Surrogate-model predictions

| formula | theory | remark | result |
|---|---|---|---|
| tetragonal Ba2OTe(001)/cubic LuN(100) | ML-r²SCAN+rVV10 | - | work of separation (WoS) 0.4 J/m² |
| Ir(001) deposited on CoSi(110) | ML-r²SCAN+rVV10 | this method has passed no lab check, and failed one on pairs that react | interfacial cleavage energy 4.5 J/m² |
| cubic Ar(100)/cubic RbGeI3(100) | ML-r²SCAN+rVV10 | - | work of separation (WoS) 0.1 J/m² |
| P63/m Nb3Se4(11-20) on P63/mmc Tc(10-10) | ML-r²SCAN+rVV10 | - | work of separation (WoS) 2 J/m² |
| tetragonal In(101)/orthorhombic Ni2Ge(101) | ML-r²SCAN+rVV10 | - | work of separation (WoS) 2.1 J/m² |
| Cmcm HfSi2(021) on Fm-3m Pd(100) | ML-r²SCAN+rVV10 | - | work of separation (WoS) 4.3 J/m² |
| tetragonal Fe2B(101)/orthorhombic Rb2Se3(110) | ML-r²SCAN+rVV10 | this method failed a lab check: work of separation | work of separation (WoS) 1 J/m² |
| hexagonal Tm(10-10)/hexagonal WN(0001) | ML-r²SCAN+rVV10 | - | work of separation (WoS) 5.3 J/m² |
| cubic Rh(100)/orthorhombic PrScO3(100) | ML-r²SCAN+rVV10 | this method failed a lab check: work of separation | work of separation (WoS) 2.1 J/m² |
| P63/mmc BN(0001) on P213 FeSi(110) | ML-r²SCAN+rVV10 | - | work of separation (WoS) 0.4 J/m² |
| monoclinic TiO(001)/cubic Au(100) | ML-r²SCAN+rVV10 | - | work of separation (WoS) 2.4 J/m² |
| orthorhombic RuSb2(010)/tetragonal Dy2O2Te(101) | ML-r²SCAN+rVV10 | - | work of separation (WoS) 0.6 J/m² |
| tetragonal Mo2N(001)/orthorhombic CaSO4(010) | ML-r²SCAN+rVV10 | this method failed a lab check: work of separation | work of separation (WoS) 0.9 J/m² |
| tetragonal InBi(102)/hexagonal MgB2(10-10) | ML-r²SCAN+rVV10 | - | work of separation (WoS) 1.3 J/m² |
| cubic ZrW2(100)/cubic LaSb(100) | ML-r²SCAN+rVV10 | - | work of separation (WoS) 2.4 J/m² |
| R-3 La4Ti3O12(01-12) on P63/mmc LiO(0001) | ML-r²SCAN+rVV10 | - | work of separation (WoS) 1.5 J/m² |